Surrogate-model predictions for materials that may not exist (not simulated directly).

Formula, Functional, Remark, Density (d) [g/cc]
a-ZnO-SnO2 (molar ratio 82:18), ML-r²SCAN+rVV10, a learned potential made the glass, 5.88
a-Sr0.59Si0.41O1.1N0.21, ML-r²SCAN+rVV10, a learned potential made the glass, 3.94
amorphous La62Si33Ga5 oxide, ML-r²SCAN+rVV10, a learned potential made the glass, 5.23
"a-SiO2–ZrO2–HfO2 (55 mol% SiO2, 25 mol% ZrO2, 20 mol% HfO2)", ML-r²SCAN+rVV10, a learned potential made the glass, 4.27
amorphous Hf88Al7Ta5 oxide, ML-r²SCAN+rVV10, a learned potential made the glass, 9.15
"a-HfO2–SiO2 (84 mol% HfO2, 16 mol% SiO2)", ML-r²SCAN+rVV10, a learned potential made the glass, 8.32
"a-SiO2–La2O3–Sc2O3 (75.8 mol% SiO2, 15.5 mol% La2O3, 8.7 mol% Sc2O3)", ML-r²SCAN+rVV10, a learned potential made the glass, 3.71
"a-Ta2O5–SiO2–La2O3 (71.7 mol% Ta2O5, 23 mol% SiO2, 5.3 mol% La2O3)", ML-r²SCAN+rVV10, a learned potential made the glass, 6.79
amorphous W62Ge13Te25, ML-r²SCAN+rVV10, a learned potential made the glass, 12.79
amorphous Si81P14Al5 oxide, ML-r²SCAN+rVV10, a learned potential made the glass, 2.27
amorphous Fe82Ni11Ta7, ML-r2SCAN, a learned potential made the glass, 8.77
a-Al0.54La0.46O0.35N0.77, ML-r²SCAN+rVV10, a learned potential made the glass, 4.99
amorphous As14Te86, ML-r²SCAN+rVV10, a learned potential made the glass, 5.64
a-Ge58Te15S27 (at.%), ML-r²SCAN+rVV10, a learned potential made the glass, 4.56
amorphous Fe62Ca23Hf15 alloy (at.%), ML-r2SCAN, a learned potential made the glass, 6.29
amorphous Cr12Sb11Te48Se29, ML-r²SCAN+rVV10, a learned potential made the glass, 5.38
"a-Al2O3–ZrO2–Y2O3–SiO2 (39.8 mol% Al2O3, 32.8 mol% ZrO2, 16.4 mol% Y2O3, 10.9 mol% SiO2)", ML-r²SCAN+rVV10, a learned potential made the glass, 4.13
a-Te0.44Hf0.42Sc0.14O1.4N0.35, ML-r²SCAN+rVV10, a learned potential made the glass, 6.90
"a-GeO2–Ta2O5–Nb2O5–HfO2 (59.9 mol% GeO2, 14 mol% Ta2O5, 13.4 mol% Nb2O5, 12.7 mol% HfO2)", ML-r²SCAN+rVV10, a learned potential made the glass, 5.15
amorphous Ti58B16Zr17Co9, ML-r2SCAN, a learned potential made the glass, 5.36
amorphous Ga55Sb26S19 oxide, ML-r²SCAN+rVV10, a learned potential made the glass, 4.76
"a-Ga2O3–ZnO–MgO (39.9 mol% Ga2O3, 33.6 mol% ZnO, 26.6 mol% MgO)", ML-r²SCAN+rVV10, a learned potential made the glass, 4.88
a-Si0.54Ba0.26B0.2O0.58N0.71, ML-r²SCAN+rVV10, a learned potential made the glass, 3.57
amorphous Ta74Ge15Bi11 oxide, ML-r²SCAN+rVV10, a learned potential made the glass, 7.20